Surrogate-model predictions

HfO2 (Pca2_1), In-Sn pair (InHf–SnHf) by ML-predicted hybrid DFT (HSE06) -> pair binding energy (energy released on pairing) for Fermi level at the conduction band minimum -0.12 eV
2H-WS2 (P63/mmc), Si on S's site next to Ti on W's site by estimated hybrid DFT (HSE06) (remark: shallow levels aren't counted) -> (1-/2-) double acceptor level above the valence band 0.99 eV
3C-SiC, Be-Zr pair (BeSi–ZrC) by ML-predicted hybrid DFT (HSE06) -> pair binding energy (energy released on pairing) for Be_{Si}¹⁻ + Zr_{C}²⁺ → (Be_{Si}–Zr_{C})¹⁺ 3.41 eV
CdTe (F-43m), B migration by the vacancy mechanism, zinc-blende, on Cd's site, paired with a vacancy of Cd, charge -3 by ML-predicted DFT (r2SCAN) -> migration barrier 1.76 eV
monoclinic ZrO2 (P21/c), Sr on Zr's site next to interstitial O by ML-hybrid DFT (HSE06) -> pair binding energy (energy released on pairing) for neutral pair from neutral constituents 1.5 eV
HfSiO4 (I4_1/amd), W hopping between interstitial positions, zircon-type, q=+4 by surrogate hybrid DFT (HSE06) -> migration barrier 1.25 eV
Si, C-Si pair (C_{Si}–Si_{i}) by ML-hybrid DFT (HSE06) -> pair binding energy (energy released on pairing) for neutral pair from neutral constituents 1.39 eV
C (Fd-3m), W hopping between interstitial positions, diamond-cubic, q=+1 by ML-hybrid DFT (HSE06) -> migration barrier 2.98 eV
HfZrO4 (Pc), In-N pair (In_{Hf}–N_{i}), ordered alloy structure by estimated hybrid DFT (HSE06) -> pair binding energy (energy released on pairing) for In_{Hf}⁰ + N_{i}³⁺ → (In_{Hf}–N_{i})³⁺ 1.1 eV
wurtzite GaN (P63mc), Ca on Ga's site next to La on Ga's site by ML-estimated hybrid DFT (HSE06) -> pair binding energy (energy released on pairing) for neutral pair from neutral constituents 0.22 eV
A-La2O3, Zn-vacancy pair (ZnLa–VLa) by ML-hybrid DFT (HSE06) (remark: shallow levels aren't counted) -> (0/1-) acceptor level below the conduction band 4.2 eV
alpha-Al2O3, Co-N pair (Co_{i}–N_{i}) by estimated hybrid DFT (HSE06) -> pair binding energy (energy released on pairing) for Fermi level at the valence band maximum -1.99 eV
InGaZnO4 (P2/m), Al-Sn pair (AlGa–SnZn), ordered alloy structure by ML-estimated hybrid DFT (HSE06) -> pair binding energy (energy released on pairing) for Al_{Ga}⁰ + Sn_{Zn}²⁺ → (Al_{Ga}–Sn_{Zn})²⁺ 0.03 eV
AlN, As-Zn pair (AsN–ZnAl) by estimated hybrid DFT (HSE06) -> pair binding energy (energy released on pairing) for neutral pair from neutral constituents 1.63 eV
beta-Ga2O3, In-Mo pair (InGa–MoGa) by ML-predicted hybrid DFT (HSE06) -> pair binding energy (energy released on pairing) for In_{Ga}⁰ + Mo_{Ga}³⁺ → (In_{Ga}–Mo_{Ga})³⁺ -0.08 eV
ZnO, defect pair of a Sc-for-Zn substitution and a vanadium interstitial defect by ML-hybrid DFT (HSE06) -> pair binding energy (energy released on pairing) for Fermi level at the conduction band minimum -0.27 eV
2H-MoS2 (P63/mmc), P on S's site next to Zn on Mo's site by ML-estimated hybrid DFT (HSE06) -> pair binding energy (energy released on pairing) for P_{S}¹⁻ + Zn_{Mo}⁰ → (P_{S}–Zn_{Mo})¹⁻ 0.92 eV
rutile TiO2 (P4_2/mnm), C-F pair (C_{O}–F_{i}) by ML-estimated hybrid DFT (HSE06) -> pair binding energy (energy released on pairing) for C_{O}⁶⁺ + F_{i}¹⁻ → (C_{O}–F_{i})⁵⁺ 0.71 eV
ZnTe (F-43m), C on Te's site next to a vacancy of Zn by estimated hybrid DFT (HSE06) -> pair binding energy (energy released on pairing) for Fermi level at the conduction band minimum -1.74 eV
In2O3 (Ia-3), C hopping between interstitial positions, bixbyite, q=+4 by ML-predicted DFT (r2SCAN) -> migration barrier 1.77 eV
BeO (P6_3mc), vacancy-mediated Ti diffusion on the Be sublattice, wurtzite, q=0 by surrogate DFT (r2SCAN) -> migration barrier 2.36 eV